formula, space group, system, theory, remark, ionization potential [eV]
Sr2DyTa3O11(010) slab, Immm, from the bulk band edges, ML-r2SCAN, 4f levels left out, 7.1
MgP2(100) slab, Pna21, from the bulk band edges, ML-r2SCAN, -, 4.8
tarapacaite (K2CrO4), -, "(001) slab, from the bulk band edges", ML-HSE06, -, 6.5
Ba2ZnBiP(10-2) slab, P21/m, from the bulk band edges, ML-HSE06, -, 3.1
Sb2O2S(01-18) slab, R-3m, from the bulk band edges, ML-r2SCAN+rVV10, -, 4.8
Tb3MoO6(BO3), P63, "(10-10) slab, from the bulk band edges", ML-r2SCAN, 4f levels left out, 7.7
Cs6CdF8, R-3, "(11-26) surface, from the bulk band edges", ML-r2SCAN, -, 5.5
Ag2PdF6, P-31m, "(10-11) surface, from the bulk band edges", ML-HSE06, -, 8.4